Estimated by a model fitted to DFT

With estimated r²SCAN+rVV10, we obtain for P42/mnm NiF2(100) on P4/mmm K2PdCl4(100) a work per unit area to separate the interface into two free surfaces of 0.2 J/m^2.

Calculations on ThIr5 (0001) (P6/mmm) covered by TiW (100) (Fd-3m) [bcc (100)] with estimated r²SCAN+rVV10 yield a work per unit area to separate the interface into two free surfaces of 5.88 J/m^2.

Calculations on Cmcm NbB(010) on R-3c LaCuO3(11-20) with estimated r²SCAN+rVV10 yield a work per unit area to separate the interface into two free surfaces of 5.36 J/m^2.

With estimated r²SCAN+rVV10, we obtain for P42/mnm RuO2(110) on P-3m1 CaMg2N2(0001) (remark: this method failed a lab check: work of separation) a work per unit area to separate the interface into two free surfaces of 1.51 J/m^2.

Calculations on K2HgO2 (001) (I4/mmm) covered by La2BiO2 (101) (I4/mmm) with estimated r²SCAN+rVV10 (remark: this method failed a lab check: work of separation) yield a work per unit area to separate the interface into two free surfaces of 0.7 J/m^2.

Calculations on the Ba (110)–Li2CO3 (001) (zabuyelite type) interface with estimated r²SCAN+rVV10 (remark: this method failed a lab check: a work of adhesion's change between two substrates) yield a reversible work per unit area to separate the interface into two free surfaces of 0.57 J/m^2.

Calculations on Fm-3m SrSe(100) on Fm-3m Li2Se(111) with estimated r²SCAN+rVV10 yield a work per unit area to separate the interface into two free surfaces of 0.39 J/m^2.

With estimated r²SCAN+rVV10, we obtain for Zr(0001) on HfC(110) (rock salt structure) (remark: this method has passed no lab check, and failed one on pairs that react) a reversible work per unit area to separate the interface into two free surfaces of 4.78 J/m^2.

With estimated r²SCAN+rVV10, we obtain for SrO (100) (Fm-3m) covered by TiB2 (0001) (P6/mmm) (remark: this method failed a lab check: work of separation) a work per unit area to separate the interface into two free surfaces of 1.14 J/m^2.

Calculations on the La (111)–Al-terminated V2AlC (0001) (211 MAX type) interface with estimated r²SCAN+rVV10 (remark: this method has passed no lab check, and failed one on pairs that react) yield a reversible work per unit area to separate the interface into two free surfaces of 2.36 J/m^2.

Calculations on the Pt (001)–B-terminated W2B (001) (CuAl2 type) interface with estimated r²SCAN+rVV10 (remark: this method has passed no lab check, and failed one on pairs that react) yield a reversible work per unit area to separate the interface into two free surfaces of 4.87 J/m^2.

Calculations on BAs (110) (F-43m) covered by Ni3Si (111) (Pm-3m) with estimated r²SCAN+rVV10 (remark: this method failed a lab check: work of separation) yield a work per unit area to separate the interface into two free surfaces of 2.3 J/m^2.

With estimated r²SCAN+rVV10, we obtain for P6/mmm YCu5(10-10) on P4/nmm PbClF(001) (remark: this method failed a lab check: work of separation) a work per unit area to separate the interface into two free surfaces of 0.78 J/m^2.

With estimated r²SCAN+rVV10, we obtain for AgI (110) (F-43m) covered by Nb3B2 (100) (P4/mbm) (remark: this method failed a lab check: work of separation) a work per unit area to separate the interface into two free surfaces of 1.66 J/m^2.

With estimated r²SCAN+rVV10, we obtain for TlBr (110) (Pm-3m) covered by NbRuSb (110) (F-43m) a work per unit area to separate the interface into two free surfaces of 1.06 J/m^2.

With estimated r²SCAN+rVV10, we obtain for CaHCl (001) (P4/nmm) covered by LaYO3 (100) (Pnma) a work per unit area to separate the interface into two free surfaces of 0.39 J/m^2.